Surrogate-model predictions

Calculations on CaI₂(0001) on a Rb₂PtCl₆(111) substrate with ML-estimated r2SCAN+rVV10 yield an ideal work of separation of 0.16 J m-2. Calculations on a Pt$_{2}$Si$_{3}$ (0001) (P6$_{3}$/mmc)/TlInSe$_{2}$ (211) (I4/mcm) junction with ML-estimated r2SCAN+rVV10 (remark: this method failed a lab check: work of separation) yield an ideal work of separation of 1.02 J m-2.